Surrogate-model predictions for known or invented materials (not first-principles results):

Calculations on Ga4NbMgO (Pmmn) with ML-HSE yield an estimated bandgap energy of 0.00 eV.
Calculations on Ta4Au2O11 (Cc) with ML-HSE yield an estimated bandgap energy of 2.98 eV.
With ML-HSE, we obtain for C3H3F3LiNO3S (P2_1/c) an estimated bandgap energy of 7.63 eV.
Calculations on Cu5Se3 (Pmmn) with ML-HSE06+D3 yield an estimated bandgap energy of 0.00 eV.
Calculations on Sc4Cu5Mg10O21 (C2/m) with ML-HSE yield an estimated bandgap energy of 3.27 eV.
With ML-HSE, we obtain for BiSc2Pr6Na9O18 (Cc) (remark: 4f levels left out) an estimated bandgap energy of 4.11 eV.
Calculations on Hf4Y2O11 (C2/m) with ML-HSE yield an estimated bandgap energy of 5.76 eV.
Calculations on ScInCs2Br6 (I-42d) with ML-HSEsol yield an estimated bandgap energy of 3.30 eV.